Neural-network predictions for known or invented materials:

ML-r2SCAN meta-GGA run on barium in tantalum at 400 K finished: free energy of segregation to grain boundaries = -1.71 eV
ML-r2SCAN meta-GGA run on gallium in tungsten at 850 K finished: free energy of segregation to grain boundaries = -0.98 eV